Q: What does ML-optB86b-vdW give for PdMoCdC₆N₈ (space group P1)?
A: The predicted band gap is 1.05 eV.

Task: estimate the ML-DFT (r2SCAN) result for Pt₂Co₇La₃ (space group R3̄m).
Answer: shear modulus 33.4 GPa

Q: What does ML-DFT (r2SCAN) give for a (2̄11)-oriented TlFe₉O₁₀H₁₀F₂₀ surface (space group P1̄)?
A: The ionization energy is 7.36 eV.

Task: estimate the ML-DFT (r2SCAN) result for TaTi3ReC5 (space group Cmmm).
Answer: predicted band gap 0.00 eV

Q: What does ML-r2SCAN+U and HSE06 give for VZr₂Ba₃O₉ (space group C2/m)?
A: The electronic permittivity is 4.70.

Q: What does ML-HSE06 + spin-orbit coupling give for AlAs/Si0.59375Ge0.40625 on In0.0625Ga0.9375As(001) (remark: this method failed a lab check)?
A: The electron barrier from the first layer into the second is -0.33 eV.

Q: What does ML-r2SCAN+rVV10 with HSE06 band edges give for P21/m HfSe3(10-1) on P-3m1 Cs2PtC2(10-10)?
A: The valence offset (film less substrate) is -0.55 eV.

Task: estimate the ML model of a dielectric-dependent hybrid + spin-orbit coupling result for SrZrO3/SrZr0.75Ti0.25O3 on La0.5Bi0.5Al0.25In0.75O3(001) (remark: this method failed a lab check).
Answer: electron barrier from the first layer into the second -0.97 eV

Task: estimate the ML-DFT (r2SCAN) result for amorphous Al₂O₃ with a CdZr overlayer (remark: a learned potential made the glass).
Answer: unrelaxed work of separation 1.13 J/m²

Task: estimate the ML-r2SCAN+rVV10 result for melt-quenched amorphous S-Sb-Zr (31 at.% Sb and 21 at.% Zr, balance S) (remark: a learned potential made the glass).
Answer: Young's modulus 38.3 GPa

Q: What does ML-r2SCAN+rVV10 give for a (010)-oriented TaSeI₃ surface (space group P2/c)?
A: The ionization energy is 5.73 eV.

Q: What does ML-r2SCAN+U give for TaMnCa₂O₆ (space group P1̄) (remark: without LO-TO splitting)?
A: The highest zone-center phonon frequency is 822 cm-1.

Q: What does ML-HSE06 + spin-orbit coupling give for In0.1875Al0.8125P/GaAs on MgS0.625Te0.375(110) (remark: this method failed a lab check)?
A: The hole barrier from the first layer into the second is -0.77 eV.

Task: estimate the ML-r2SCAN and HSE06 result for Sc2ZrO6 (space group Pnnm).
Answer: static dielectric constant 20.1

Task: estimate the ML-r2SCAN with HSE06's shift result for amorphous Ba71Y23Mg6 oxide (remark: a learned potential made the glass; this method failed a lab check).
Answer: predicted Tauc gap 3.88 eV

Q: What does an ML model of a dielectric-dependent hybrid + spin-orbit coupling give for the junction between PbTiO₃ and Pb₀.₅Ba₀.₅TiO₃, pseudomorphic on KNbO₃(001) (remark: this method failed a lab check)?
A: The electron barrier from the first layer into the second is -0.05 eV.

Task: estimate the ML-DFT (r2SCAN) result for TiTa3V4 (space group P4/mmm).
Answer: plasma frequency 4.21 eV

Task: estimate the ML-DFT (r2SCAN) result for TlPd₅Mg₂ (space group Pbam).
Answer: phonon-limited resistivity at 300 K 8.5 μΩ cm

Q: What does ML-DFT (r2SCAN) give for a neutral S vacancy in AgPS3 (space group P42/mnm) (S-rich)?
A: The formation energy is 1.05 eV.

Q: What does ML-DFT (r2SCAN) give for Sn₄Ti₂Ca₃O₁₁ (space group P1̄) (remark: without LO-TO splitting)?
A: The highest zone-center phonon frequency is 741 cm-1.

Q: What does ML-r2SCAN+rVV10 with HSE06 band edges give for hexagonal CdBr₂(0001) [4H polytype]/rhombohedral Bi₂Te₂Se(0001)?
A: The valence offset (film less substrate) is -2.51 eV.

Task: estimate the ML-r2SCAN+rVV10 with HSE06 band edges result for the Zn(101̄0)/single-layer Bi₂Se₃ junction (remark: this method failed a lab check).
Answer: electron barrier -0.78 eV

Q: What does ML-DFT (r2SCAN) give for NiTi₂N (space group R3̄m)?
A: The bulk modulus is 196 GPa.

Q: What does ML-r2SCAN+U give for AgTiS₂O₈ (space group C2/m)?
A: The predicted band gap is 1.72 eV.

Q: What does ML-DFT (r2SCAN) give for Be26Si3P16 (space group C222)?
A: The shear modulus is 81 GPa.

Task: estimate the ML-DFT (r2SCAN) result for SnS3 (space group P21/m) (remark: without LO-TO splitting).
Answer: highest zone-center phonon frequency 519 cm-1

Q: What does ML-r2SCAN+U give for Co₄Sr₃P₅S₈O₁₂ (space group P1̄) (300 K)?
A: The isotopically pure lattice thermal conductivity is 1.06 W/(m K).

Task: estimate the ML-DFT (r2SCAN) result for NiGe₃ (space group P3̄m1).
Answer: shear modulus 38.2 GPa

Q: What does ML-r2SCAN+rVV10 give for an orthorhombic TlI(001)/hexagonal Mg(0001) stack (remark: this method failed a lab check)?
A: The work of separation is 0.50 J/m².

Q: What does ML-r2SCAN+U give for Li9MnFe6(PO4)8 (space group Pm)?
A: The bulk modulus is 91 GPa.

Q: What does ML-DFT (r2SCAN) give for melt-quenched amorphous H-As (41 at.% As, balance H, 1.983 g/cm3) (remark: a learned potential made the glass)?
A: The static dielectric constant is 9.5.

Task: estimate the ML-r2SCAN+rVV10 result for bilayer CaI2 (remark: this method failed a lab check).
Answer: work of separation 0.163 J/m²